Estimated by a model fitted to DFT

## face-centered cubic Al(110) on orthorhombic perovskite BaPbO3(100)
ML-predicted r2SCAN+rVV10 results
remark: this method failed a lab check: work of separation
work of separation: 4.13 J m-2

## face-centered cubic Al(111) on cubic AuZn(110)
ML-predicted r2SCAN+rVV10 results
work of separation: 2.2 J m-2